Approximate values from a learned model for materials that may not exist (not simulated directly)

According to ML-r²SCAN, Sr<sub>2</sub>Mg<sub>3</sub>In<sub>5</sub>Si<sub>5</sub>Ni<sub>3</sub> in Ibam, #72 has an interband ε2 (0.75 eV) of 34. According to ML-r²SCAN, Sn<sub>3</sub>AlNi<sub>4</sub>La<sub>2</sub> in P-4m2, #115 has an interband ε2 (0.75 eV) of 35. At the ML-r²SCAN level, TaAg10 in Fd-3m shows an interband ε2 (0.75 eV) of 69. At the ML-r2SCAN+rVV10 level, Au3Sb2O2 in P-1 shows an interband ε2 (0.75 eV) of 14. At the ML-r²SCAN level, AlIn<sub>5</sub>Mg in I-4m2, #119 shows an interband ε2 (0.75 eV) of 116. At the ML-r2SCAN+rVV10 level, Pt<sub>2</sub>AgTeS<sub>3</sub> in R-3m, #166 shows an interband ε2 (0.75 eV) of 6. At the ML-r²SCAN level, PdGa<sub>2</sub>Al<sub>7</sub>Ta<sub>3</sub> in P4<sub>2</sub>/mmc, #131 shows an interband ε2 (0.75 eV) of 35. At the ML-r²SCAN level, Nb4Tc4Ge3C3 in P1 shows an interband ε2 (0.75 eV) of 46. At the ML-r²SCAN level, Co7Ru2IrGa8 in P4/mmm shows an interband ε2 (0.75 eV) of 34. According to ML-r2SCAN+rVV10, SrAg<sub>2</sub>Te<sub>4</sub> in I-42m, #121 has an interband ε2 (0.75 eV) of 19. According to ML-r²SCAN, Ba<sub>4</sub>Zn<sub>2</sub>Co<sub>9</sub>Sb<sub>2</sub>Ru<sub>3</sub> in C2/m, #12 has an interband ε2 (0.75 eV) of 27. At the ML-r²SCAN level, SrAl2In5 in Immm shows an interband ε2 (0.75 eV) of 65.